According to ML-r²SCAN, La3YB24 [Pmmm, #47] has a formation energy of -0.56 eV/atom.